# Predictions of a model fitted to DFT for materials that may not exist (not calculations)

| Compound | Space group | Case | Method | Remark | Result |
|---|---|---|---|---|---|
| Cs2S2O6 | P6_3mc | - | ML-r2SCAN | without LO-TO splitting | highest optical phonon frequency at Γ 1241 cm-1 |
| Fe8Co3Ni | P4/mmm | - | ML-r2SCAN | - | modulus of rigidity 102 GPa |
| a-SiO2/(Ho,Ce)O_x/a-HfO2 (Ho:Ce = 75:25 in the interlayer) | - | - | ML-r2SCAN | a learned potential made the glass; this method failed a lab check; the HfO2 is largely crystalline | threshold voltage shift -0.411 V |
| Rh2Ga2Ge | P-3m1 | neutral Ga-site vacancy (VGa), Ga-rich regime | ML-r2SCAN | - | defect formation enthalpy ΔH_f 1.44 eV |
| La3HfO3 | C2/m | - | ML-r2SCAN | - | estimated VBM–CBM gap 0.00 eV |
| Pt13S2 | P-1 | (011) slab | ML-r2SCAN | - | electron work function 5.47 eV |
| Ibam SiSe2(100) on Fddd BaAu2V4(011) | - | - | ML-r²SCAN+rVV10 with HSE06 band edges | - | valence band step from BaAu2V4 to SiSe2 -1.54 eV |
| ZnNi8Co3(PO4)8 | P1 | neutral O-site vacancy (VO), O-rich regime | ML-r²SCAN+U | - | defect formation enthalpy ΔH_f 4.65 eV |
| Fm-3m Al(111) on R-3c InBO3(10-11) | - | - | ML-r²SCAN+rVV10 with HSE06 band edges | this method failed a lab check | barrier height Φ_Bn 0.62 eV |
| NiBiSb | Ima2 | - | ML-r2SCAN | - | estimated VBM–CBM gap 0.00 eV |
| NaCa3Si8 | R-3m | - | ML-r2SCAN | - | E_form -0.27 eV per atom |
| orthorhombic Fe3C(010)/SiO2(100) [P4_12_12] | - | - | ML-r²SCAN+rVV10 | this method failed a lab check | ideal work of separation 2.91 J m⁻² |
| Na5Ba2Te2 | P4/nmm | neutral Te-site vacancy (VTe), Te-rich regime | ML-r²SCAN+rVV10 | - | defect formation enthalpy ΔH_f 4.09 eV |
| Cd2Si4O11 | Imm2 | Cd vacancy (V(Cd)) diffusion, ion charge: 3, path: the easiest | ML-HSE06 on a learned potential's paths | - | migration energy barrier 1.41 eV |
| Ag2ThTe3 | P63/mcm | - | ML-r²SCAN+rVV10 | - | bulk elastic modulus 44.9 GPa |
| ordered Al0.5In0.5Se2 | P2_1/m | (10-3) slab, from the bulk band edges | ML-HSE06 | - | VBM depth below vacuum 5.87 eV |